These calculated values have been blurred a little, so none is exact

GeO2 (P42/mnm), Mn(i)^+3, rutile, unpaired electrons: 4 by approximate r2SCAN -> migration barrier (along [0 0 1]) 0.26 eV
Ga2O3 (C2/m), Co_i carrying total charge +3, β-phase by approximate HSE06 (remark: r2SCAN's barrier changed by -0.31 eV from the smaller supercell to the larger, so it may not be converged in the cell's size; At the highest saddle the closed shell isn't the lowest electronic state; If the spin changes on the way, to 4 unpaired electrons, the barrier in r2SCAN in the smaller cell could be as low as 1.05 eV; In r2SCAN, in the smaller cell, this record's own spin lies at only 0.96 eV at the highest saddle of the path with 4 unpaired electrons; If the spin changes on the way, to 2 unpaired electrons, the barrier in r2SCAN could be as low as 0.83 eV; If the spin changes on the way, to 2 unpaired electrons, the barrier in HSE06 could be as low as 0.78 eV; In r2SCAN, in the smaller cell, this record's own spin lies at only 0.80 eV at the highest saddle of the path with 2 unpaired electrons) -> diffusion barrier (along [0 1 0]) 1.84 eV
TiSi2 (Fddd), migration of interstitial C, C54 by approximate r2SCAN -> diffusion barrier (along [1 0 0]) 1 eV
Y3Al5O12 (Ia-3d), interstitial Na atom [+1], garnet by approximate r2SCAN -> hopping barrier for long-range diffusion (along [1 -1 1]) 0.35 eV
HfO2 (Pca21), interstitial F diffusion, polar orthorhombic, charge -1 by approximate HSE06 -> migration enthalpy (along [1 0 0]) 0.76 eV
SiGe, ordered as zinc blende (the real alloy is random), interstitially diffusing La in charge state +3 by approximate r2SCAN (remark: In r2SCAN, at the highest saddle, a mostly empty level lies below the host's valence edge, so the defect may not quite hold this charge there; At the highest saddle the closed shell isn't the lowest electronic state) -> migration energy (in all three dimensions) 0.64 eV
ZnTe, Si substituting Zn and migrating via a Zn vacancy with charge 0, zinc-blende by approximate r2SCAN -> hopping barrier for long-range diffusion (in all three dimensions) 1.7 eV
MoS2 (P63/mmc), interstitial zirconium diffusion, bulk 2H, charge +2, unpaired electrons: 2 by approximate r2SCAN (remark: r2SCAN's barrier changed by -0.22 eV from the smaller supercell to the larger, so it may not be converged in the cell's size; The lowest form's or the saddle's largest moves, in the smaller cell and then in HSE06, add up to over 0.8 Å, so HSE06's value is less sure) -> activation energy for migration (within the (0 0 1) plane) 0.85 eV
rutile SnO2, F_O–V_O pair carrying total charge +3 by approximate r2SCAN (remark: The guest and the vacancy have formal charges of one sign, so they may repel, and be kept together only by the definition) -> migration barrier (in all three dimensions) 1.74 eV
tetragonal SrTiO3, +3 state of interstitially diffusing As by approximate HSE06 (remark: At the highest saddle the closed shell isn't the lowest electronic state) -> migration barrier (in all three dimensions) 1.94 eV
θ-Al2O3, Si_Al–V_Al complex in the -2 charge state by approximate r2SCAN -> rate-limiting migration barrier (along [0 1 0]) 3.51 eV
β-Si3N4, interstitial S atoms in the 0 charge state by approximate r2SCAN -> hopping barrier for long-range diffusion (along [0 0 1]) 0.84 eV
TiO2, Mo_i carrying total charge +4, anatase by approximate r2SCAN (remark: If the spin changes on the way, to 2 unpaired electrons, the barrier in r2SCAN could be as low as 1.45 eV; If the spin changes on the way, to 2 unpaired electrons, the barrier in HSE06 could be as low as 1.45 eV) -> energy barrier for diffusion (excluding formation) (in all three dimensions) 1.28 eV
bulk hexagonal BN, -1 state of mobile interstitial As by approximate r2SCAN -> energy barrier for diffusion (excluding formation) (within the (0 0 1) plane) 0.7 eV
CaF2 (Fm-3m), Cd hopping via vacancies, fluorite-type, on Ca's site, paired with a vacancy of Ca, charge -2 by approximate r2SCAN -> kinetic barrier to long-range diffusion (in all three dimensions) 2.09 eV
Y2O3 (Ia-3), Cl_i carrying total charge -1, bixbyite by approximate HSE06 -> kinetic barrier to long-range diffusion (in all three dimensions) 1.88 eV